Rough figures, taken from calculations and perturbed at random.

Result for single-layer α-In2Se3 (tetrahedral indium down) contacted by vanadium (110) (remark: the sheet didn't stay whole; this method failed a lab check: a barrier's change between two contacts, against spectra), approximate r2SCAN+rVV10 with HSE06 band edges level, electron barrier height: 0.69 eV.
The approximate r2SCAN+rVV10 with HSE06 band edges functional places the CBO (film − the substrate) for the CaTa4O11 (11-20) [P6322]/calcium magnesium nitride (0001) [P-3m1] heterojunction at -0.2 eV.
The approximate r2SCAN functional places the segregation energy at the most favorable site for a solid solution of manganese in aluminum at a temperature of 900 K at 0.3 eV.
Approximate r2SCAN+rVV10 with HSE06 band edges predicts the VBO (bottom layer − the top layer) for bismuth telluride/bismuth tellurochloride bilayer (remark: this method failed a lab check: barrier for holes) to be about -1.36 eV.
Next is a hydrogen–carbon defect pair (H_i–C_O) in alpha-Al2O3, where approximate HSE06 puts the binding energy (neutral pair from neutral constituents, energy released on pairing) at 5.05 eV.
Modelling Ga on Zr's site next to interstitial F in monoclinic ZrO2 (P21/c) (remark: Ga_Zr–F_i(+1) can rearrange into a lower defect; a lower state of Ga_Zr–F_i(+1) may be missing) with approximate HSE06, one finds that the (+/0) thermodynamic transition level below the conduction band edge is 4.4 eV.
The table lists the approximate HSE06 CBO (AlN − GaN) for the interface between AlN and the GaN(0001) substrate as about 1.49 eV.
The approximate r2SCAN prediction for the unrelaxed W_sep of the crystalline Ti3TaC4–a-HfO2 interface, interfacial oxygen 7 nm⁻² (remark: a learned potential made the glass) is 2.65 J/m2.
For reference, the approximate r2SCAN+rVV10 with HSE06 band edges VBO (bottom layer − the top layer) for magnesium iodide/Mo0.5W0.5Se2 bilayer (remark: this method failed a lab check: barrier for holes) is about 1.4 eV.
[approximate r2SCAN+rVV10 with HSE06 band edges] The CBO (film − the substrate) for the sodium iodide (100) [Fm-3m]/Y6WO12 (11-20) [R-3] heterojunction is about 0.83 eV.
